{"compound": "Ca18Mg22Zn6Ga4Tc3", "space_group": "C2/m", "method": "ML-r2SCAN", "interband ε2 at 1.25 eV": 30}
{"compound": "Sr2AgIn3Ga4", "space_group": "P-4m2", "method": "ML-r2SCAN", "interband ε2 at 1.25 eV": 21}
{"compound": "Y2ZnSn3", "space_group": "Fmmm", "method": "ML-r2SCAN", "interband ε2 at 1.25 eV": 34}
{"compound": "In6AuGa5", "space_group": "P2/m", "method": "ML-r2SCAN", "interband ε2 at 1.25 eV": 50}
{"compound": "Rh5IrGa6", "space_group": "Immm", "method": "ML-r2SCAN", "interband ε2 at 1.25 eV": 19}
{"compound": "Sc4GaSnC", "space_group": "Cmcm", "method": "ML-r2SCAN", "interband ε2 at 1.25 eV": 22}
{"compound": "Y8Ga3NS4", "space_group": "R-3m", "method": "ML-r2SCAN", "interband ε2 at 1.25 eV": 17}
{"compound": "AgIrGa", "space_group": "P4/nmm", "method": "ML-r2SCAN", "interband ε2 at 1.25 eV": 20}
{"compound": "Y4CrS3", "space_group": "P2/c", "method": "ML-r2SCAN", "interband ε2 at 1.25 eV": 17}
{"compound": "Ba6Ga3Fe4Pd6W2", "space_group": "Pmma", "method": "ML-r2SCAN", "interband ε2 at 1.25 eV": 23}
{"compound": "Ca2Fe5Ge3", "space_group": "Ibam", "method": "ML-r2SCAN", "interband ε2 at 1.25 eV": 26}
{"compound": "Al5Ga2As", "space_group": "I4/mcm", "method": "ML-r2SCAN", "interband ε2 at 1.25 eV": 65}
{"compound": "Cu3Mo2Si3", "space_group": "P63/mcm", "method": "ML-r2SCAN", "interband ε2 at 1.25 eV": 24}
{"compound": "Sc3Ti4Ni6Ag8", "space_group": "Pnma", "method": "ML-r2SCAN", "interband ε2 at 1.25 eV": 31}
{"compound": "LaY2Ni2B2N3", "space_group": "I4/mmm", "method": "ML-r2SCAN", "interband ε2 at 1.25 eV": 7}
{"compound": "SrCaMg2Mn", "space_group": "P4/mmm", "method": "ML-r2SCAN", "interband ε2 at 1.25 eV": 17}
{"compound": "SrRhSe3", "space_group": "Cmcm", "method": "ML-r2SCAN", "interband ε2 at 1.25 eV": 9}
{"compound": "Mn5AlNi5Ge", "space_group": "Cmmm", "method": "ML-r2SCAN", "interband ε2 at 1.25 eV": 20}
{"compound": "ordered Hf0.5Ti1.5Zn", "space_group": "P4mm", "method": "ML-r2SCAN", "interband ε2 at 1.25 eV": 26}
{"compound": "La2Pt5Ca", "space_group": "I4mm", "method": "ML-r2SCAN", "interband ε2 at 1.25 eV": 24}
{"compound": "MnNiMo7C4", "space_group": "R3m", "method": "ML-r2SCAN", "interband ε2 at 1.25 eV": 45}
{"compound": "Hf5Zr5Zn4Cu2Si2", "space_group": "P-3", "method": "ML-r2SCAN", "interband ε2 at 1.25 eV": 29}
{"compound": "NaCuCrSe3", "space_group": "P21/m", "method": "ML-r2SCAN+rVV10", "interband ε2 at 1.25 eV": 4.0}
{"compound": "BaCaMgAl", "space_group": "C2/m", "method": "ML-r2SCAN", "interband ε2 at 1.25 eV": 24}